Sc2O3 (110)–Ag (001) interface by ML-r2SCAN+rVV10 (remark: this method failed a lab check) => interface separation energy 0.85 J m-2
SrNi2Fe(PO4)3 (Imma) by ML-r2SCAN+U and PBEsol+U => static relative permittivity 9.6
tetragonal AlInP2 (100) [zincblende (110)] on SrHgH4 (010) (Cmc21) by ML-r2SCAN+rVV10 with HSE06 band edges => barrier height for holes going from AlInP2 to SrHgH4 1.10 eV
Cd6PdO8 (Fm-3m), cadmium vacancy diffusion, ion charge: 2, path: the easiest by ML-r2SCAN on a learned potential's paths => diffusion barrier 0.82 eV
a-Ga0.83Al0.17O1.5 by ML-DFT-r2SCAN (remark: a learned potential made the glass) => predicted band gap including tail states 3.24 eV
P-6m2 TaN(10-10) on I4/mmm Ba4Sb2O(001) by ML-r2SCAN+rVV10 with HSE06 band edges (remark: this method failed a lab check) => n-type Schottky barrier height 0.96 eV
Y3B5O12 (Ia-3d) by ML-DFT-r2SCAN => average linear thermal expansion coefficient at 300 K 5.9 10⁻⁶/K
BaAl2C2 (I4/mcm) by ML-DFT-HSE06 => predicted electronic band gap 0.85 eV
monolayer GaSe on PdBi2 by ML-r2SCAN+rVV10 with HSE06 band edges (remark: this method failed a lab check) => n-type Schottky barrier height 0.51 eV
cubic ZrV2O7(100) slab (Pa-3) by ML-DFT-r2SCAN => ionization potential (IP) 8.77 eV
La2Hf2Ga (C2/c) by ML-DFT-r2SCAN => modulus of elasticity in shear 26.5 GPa
Ga2Ge2Se (I41/amd) by ML-DFT-r2SCAN => E_f -0.25 eV per atom